## Eu4RhAlP (P4/mmm, No. 123)
ML-DFT-r2SCAN results
plasma frequency: 2.00 eV

## interface between ZrB12 and β-Ga2O3(100)
ML-r2SCAN with HSE06 band edges results
remark: this method failed a lab check
Ec − EF at the interface: 0.12 eV

## FeNi3Al2 (P-3m1, No. 164)
ML-DFT-r2SCAN results
estimated electronic band gap: 0.00 eV

## amorphous Hf0.9Pr0.1O1.95/GaN
ML-r2SCAN with hybrid band edges results
remark: a learned potential made the glass; this method failed a lab check; 4f levels left out
CBO (Hf0.9Pr0.1O1.95 minus GaN): 1.86 eV